Machine-learning estimates for materials that may not exist (not first-principles results)

At the ML-r²SCAN+rVV10 shifted to the HSE06 gap level, Ca3Tl2Cl8 in C2/m shows a direct optical absorption onset E_onset at 1 μm⁻¹ of 5.6 eV.

According to ML-r²SCAN shifted to the HSE06 gap, CdBiPO5 in Pbca has a direct optical absorption onset E_onset at 1 μm⁻¹ of 5.0 eV.

At the ML-r²SCAN+rVV10 shifted to the HSE06 gap level, CaIn2Te4 in Cccm shows a direct optical absorption onset E_onset at 1 μm⁻¹ of 2.3 eV.

According to ML-r²SCAN shifted to the HSE06 gap, HgSnTeO6 in P-31c has a direct optical absorption onset E_onset at 1 μm⁻¹ of 2.9 eV.

At the ML-r²SCAN shifted to the HSE06 gap level, RbAgMg2F6 in P4/mmm shows a direct optical absorption onset E_onset at 1 μm⁻¹ of 6.5 eV.

According to ML-r²SCAN shifted to the HSE06 gap, LiMg2RhCl8 in P-3m1 has a direct optical absorption onset E_onset at 1 μm⁻¹ of 3.7 eV.

According to ML-r²SCAN shifted to the HSE06 gap, Sr2P2O7 in P-1 has a direct optical absorption onset E_onset at 1 μm⁻¹ of 7.9 eV.

At the ML-r²SCAN shifted to the HSE06 gap level, GeSi4H2 in P-3m1 shows a direct optical absorption onset E_onset at 1 μm⁻¹ of 2.1 eV.

At the ML-r²SCAN shifted to the HSE06 gap level, Tb2Si2O7 in Fd-3m shows a direct optical absorption onset E_onset at 1 μm⁻¹ of 6.7 eV.

At the ML-r²SCAN+U shifted to the HSE06 gap level, NaTi3V3O12 in Ama2 shows a direct optical absorption onset E_onset at 1 μm⁻¹ of 2.1 eV.

At the ML-r²SCAN+rVV10 shifted to the HSE06 gap level, Ba9CdP5F5 in P-3 shows a direct optical absorption onset E_onset at 1 μm⁻¹ of 1.8 eV.

At the ML-r²SCAN+rVV10 shifted to the HSE06 gap level, Ba2Y3HgSe3I9 in Pmc2_1 shows a direct optical absorption onset E_onset at 1 μm⁻¹ of 2.9 eV.

According to ML-r²SCAN shifted to the HSE06 gap, NaPuClF4 in C2/m has a direct optical absorption onset E_onset at 1 μm⁻¹ of 3.0 eV.

According to ML-r²SCAN+U shifted to the HSE06 gap, Ti4Ir5N5O32 in P1 has a direct optical absorption onset E_onset at 1 μm⁻¹ of 1.4 eV.

At the ML-r²SCAN+rVV10 shifted to the HSE06 gap level, SeF3I in F-43m shows a direct optical absorption onset E_onset at 1 μm⁻¹ of 3.9 eV.

According to ML-r²SCAN+U shifted to the HSE06 gap, CaZnF4 in I4/mcm has a direct optical absorption onset E_onset at 1 μm⁻¹ of 7.7 eV.

At the ML-r²SCAN+rVV10 shifted to the HSE06 gap level, Be2Ag3SnRhS7 in P-1 shows a direct optical absorption onset E_onset at 1 μm⁻¹ of 2.0 eV.

According to ML-r²SCAN shifted to the HSE06 gap, BaAg2MgTa2O8 in P-3 has a direct optical absorption onset E_onset at 1 μm⁻¹ of 5.0 eV.

At the ML-r²SCAN shifted to the HSE06 gap level, BeGeO2 in Pna2_1 shows a direct optical absorption onset E_onset at 1 μm⁻¹ of 4.1 eV.

At the ML-r²SCAN+rVV10 shifted to the HSE06 gap level, FrK8NaIn2S7O in P1 shows a direct optical absorption onset E_onset at 1 μm⁻¹ of 3.4 eV.

According to ML-r²SCAN shifted to the HSE06 gap, K2TlNpO6 in Fm-3m has a direct optical absorption onset E_onset at 1 μm⁻¹ of 3.3 eV.

According to ML-r²SCAN+rVV10 shifted to the HSE06 gap, Cs2Cu2CdBr6 in C2/m has a direct optical absorption onset E_onset at 1 μm⁻¹ of 2.6 eV.

According to ML-r²SCAN+rVV10 shifted to the HSE06 gap, Rb3HCl2 in P-3m1 has a direct optical absorption onset E_onset at 1 μm⁻¹ of 4.7 eV.

According to ML-r²SCAN+U shifted to the HSE06 gap, CaWBiO6 in C2/c has a direct optical absorption onset E_onset at 1 μm⁻¹ of 1.9 eV.

At the ML-r²SCAN shifted to the HSE06 gap level, Sr3ZnGe2 in P6_3mc shows a direct optical absorption onset E_onset at 1 μm⁻¹ of 0.8 eV.

At the ML-r²SCAN+U+rVV10 shifted to the HSE06 gap level, IrOF3 in C2/m shows a direct optical absorption onset E_onset at 1 μm⁻¹ of 1.7 eV.

According to ML-r²SCAN+rVV10 shifted to the HSE06 gap, C10H6Br6N2Zn in P-4b2 has a direct optical absorption onset E_onset at 1 μm⁻¹ of 4.2 eV.

At the ML-r²SCAN shifted to the HSE06 gap level, K2MnCr2S6 in C2/m shows a direct optical absorption onset E_onset at 1 μm⁻¹ of 1.7 eV.

According to ML-r²SCAN shifted to the HSE06 gap, Mg2Cd5Ni3P10O35 in Pna2_1 has a direct optical absorption onset E_onset at 1 μm⁻¹ of 5.6 eV.

According to ML-r²SCAN shifted to the HSE06 gap, LiRaTiNbO6 in F-43m has a direct optical absorption onset E_onset at 1 μm⁻¹ of 3.8 eV.

According to ML-r²SCAN+U+rVV10 shifted to the HSE06 gap, Rb3Fe7SeBr31 in Pm has a direct optical absorption onset E_onset at 1 μm⁻¹ of 1.3 eV.

According to ML-r²SCAN+rVV10 shifted to the HSE06 gap, Cs5Sm2Gd3Se5S5 in Pc has a direct optical absorption onset E_onset at 1 μm⁻¹ of 3.1 eV.